Surrogate-model predictions for possibly hypothetical materials.

Ga9Ac3Ca3Ge2O25 (space group P2_1/m) (300 K) was studied in ML-r2SCAN meta-GGA, where its κL (isotopically pure) equals 1.65 W m-1 K-1.